Estimates from a network trained on simulations for materials that may not exist (not calculations)

Q: What does ML-DFT-r2SCAN give for B3Nb (R-3m, no. 166)?
A: The shear modulus μ is 216 GPa.

Q: What does ML-DFT-r2SCAN give for Ga2Hf2LiN2 (Pmmm, no. 47)?
A: The shear modulus μ is 81 GPa.

Task: estimate the ML-DFT-r2SCAN result for AgFe4PtSn4Zr5 (Pmmm, no. 47).
Answer: shear modulus μ 60 GPa

Task: estimate the ML-DFT-r2SCAN result for Co4Y11Zn9 (Im-3, no. 204).
Answer: shear modulus μ 35 GPa